rhombohedral SrEu<sub>2</sub>MgC<sub>3</sub>O<sub>11</sub> (space group R-3) was studied in ML-HSE06, where its electronic contribution to the dielectric constant equals 3.2.

Within ML-r2SCAN, orthorhombic ordered Rb<sub>0.5</sub>Li<sub>0.5</sub>O (201) (space group Cmme) is found to have a specific surface energy of 0.4 J/m².

Within ML-LDA, orthorhombic Zr-Co-Ni compound Zr<sub>2</sub>Co<sub>9</sub>Ni<sub>5</sub> (space group Pmm2) is found to have a predicted band gap E<sub>g</sub> of 0.0 eV.

trigonal AgLi<sub>2</sub>Ir<sub>3</sub>Hf<sub>4</sub>O<sub>8</sub> (space group P-3) was studied in ML-r²SCAN+rVV10, where its formation energy from the elements equals -2.5 eV per atom.

Ba4PN4 (space group P63/mcm) was studied in ML-r²SCAN+rVV10, from the Fermi surface, where its direction-averaged plasma frequency equals 1.3 eV.

Mo-doped Ni at 500 K was studied in ML-r2SCAN, where its free energy of solute segregation to grain boundaries equals -0.3 eV.

amorphous Sc<sub>0.42</sub>Hf<sub>0.33</sub>Al<sub>0.25</sub>O<sub>x</sub> was studied in ML-r²SCAN+rVV10 (remark: a learned potential made the glass), where its density ρ equals 5.9 g/cm^3.

cubic Cs<sub>2</sub>SiF<sub>6</sub> (111) (space group Fm-3m) was studied in ML-r2SCAN, where its IP equals 7.9 eV.

Within ML-r2SCAN, Mo<sub>3</sub>Si/β-Ga<sub>2</sub>O<sub>3</sub>(001) is found to have an interface energy per unit area of 1.6 J/m².

Sr2OCl2 (space group Ibam) was studied in ML-r²SCAN+rVV10, where its hole effective mass m<sub>h</sub>* equals 4 m₀.

Within ML-HSE06, interstitial Al in CuAlSi2TeS5 (space group P2) (remark: further charges may be stable) is found to have a transition level ε(1+/0) measured from the VBM of 1.9 eV.

an In(101) contact to 1L h-BN was studied in ML-r²SCAN+rVV10 with HSE06 band edges (remark: this method failed a lab check), where its Schottky barrier height for electrons equals 2.5 eV.